praseodymium orthotantalate (C2/c), Ti_Ta by ML-DD-RSH-CAM (remark: further charges may be stable; 4f levels left out) → ε(0/−) − Ev 1.8 eV
SnMnCs2Se4 (Fddd), Sr_Cs by ML-HSE06 (remark: further charges may be stable) → ε(0/−) − Ev 2.0 eV
Sr3WN4 (Pmn21), Li on Sr's site by ML-r²SCAN with HSE06 band edges (remark: further charges may be stable) → ε(0/−) − Ev 0.5 eV
strontium molybdate (I41/a), H_i by ML-HSE06 (remark: further charges may be stable) → ε(0/−) − Ev 4.8 eV
SnMgAg2S4 (I-4), Li_Mg by ML-r²SCAN with HSE06 band edges (remark: further charges may be stable) → ε(0/−) − Ev 0.2 eV
Ga4PAs3 (Cm), Fe_Ga by ML-r²SCAN+rVV10 with HSE06 band edges (remark: further charges may be stable) → ε(0/−) − Ev 0.6 eV
GeS (Pnma), P on S's site by ML-r²SCAN+rVV10 with HSE06 band edges (remark: further charges may be stable) → ε(0/−) − Ev 0.2 eV
Na3SbO3 (I-43m), F_O by ML-HSE06 (remark: further charges may be stable) → ε(0/−) − Ev 2.9 eV
AlIn3Sb4 (P-43m), Mg_In by ML-r²SCAN+rVV10 with HSE06 band edges (remark: further charges may be stable) → ε(0/−) − Ev 0.0 eV
Li2Ba2NpS5 (C2/m), P on S's site by ML-r²SCAN with HSE06 band edges (remark: further charges may be stable) → ε(0/−) − Ev 1.3 eV
LuAP (P21/m), O_i by ML-r²SCAN with HSE06 band edges (remark: further charges may be stable) → ε(0/−) − Ev 2.4 eV
Si2CN4 (Aea2), Al_Si by ML-r²SCAN with HSE06 band edges (remark: further charges may be stable) → ε(0/−) − Ev 1.3 eV
Al5SeS4 (I-4m2), Li_Al by ML-HSE06 (remark: further charges may be stable) → ε(0/−) − Ev 0.7 eV
HgZnS2 (Pna21), Li on Zn's site by ML-DD-RSH-CAM (remark: further charges may be stable) → ε(0/−) − Ev 0.2 eV
TiSnZn2As4 (I-4), Zn_Sn by ML-r²SCAN with HSE06 band edges (remark: further charges may be stable) → ε(0/−) − Ev 0.0 eV
magnesium orthosilicate (P-3m1), Li_Mg by ML-r²SCAN with HSE06 band edges (remark: further charges may be stable) → ε(0/−) − Ev 1.8 eV
Cu(C4H4N2)(OCN) (C2/c), v_H by ML-HSE06 (remark: further charges may be stable) → ε(0/−) − Ev 1.3 eV
aluminum antimonide (P63mc), N_Sb by ML-HSE06 (remark: further charges may be stable) → ε(0/−) − Ev 1.3 eV
LaSb5O12 (R-3m), F_O by ML-r²SCAN with HSE06 band edges (remark: further charges may be stable) → ε(0/−) − Ev 3.6 eV
Y2Si2O7 (C2/m), Al on Si's site by ML-r²SCAN with HSE06 band edges (remark: further charges may be stable) → ε(0/−) − Ev 1.3 eV
barium calcium tungstate (I4/m), K_Ba by ML-r²SCAN with HSE06 band edges (remark: further charges may be stable) → ε(0/−) − Ev 1.0 eV
V2ZrCaO8 (I-4m2), N_O by ML-HSE06 (remark: further charges may be stable) → ε(0/−) − Ev 2.0 eV
PtBaH4 (Immm), C_Pt by ML-HSE06 (remark: further charges may be stable) → ε(0/−) − Ev 2.8 eV